Au2Ca5Pd(1 0 1) slab in #55
functional: ML-RPBE
energy of adsorption of CH3 (GGA-RPBE): 0.41 eV

Be2Ru2Zn(1 0 1) slab in #139
functional: ML-r2SCAN meta-GGA
E_ads(O) from r2SCAN: -1.14 eV

Lu2RhTl in P4/mmm, (104) surface
functional: an ML model of the study of adsorption in HSE06 (starting from r2SCAN+rVV10's structures)
HCOO adsorption energy (HSE06): -3.57 eV

Sr9ZnFePd3 in C2/m, (100) surface
functional: ML-RPBE
energy of adsorption of OOH (GGA-RPBE): 1.29 eV

KLa2O6V(01-12) slab in #148
functional: an ML model of the study of adsorption in HSE06 (starting from r2SCAN's structures)
H2O adsorption energy (HSE06): -0.74 eV

Li2S2Se2SnZn(1 0 0) slab in #5
functional: an ML model of the study of adsorption in HSE06+D4 (starting from r2SCAN+rVV10's structures)
ΔE_ads(CO) at the HSE06-D4 level: -0.41 eV

MgZrN in P3m1, (10-11) surface
functional: an ML model of the study of adsorption in HSE06+D4 (starting from r2SCAN's structures)
energy of adsorption of fluorine from D4-corrected HSE06: -2.96 eV

V6SiN4 in Cmcm, (130) surface
functional: ML-RPBE
S adsorption energy (RPBE): -1.89 eV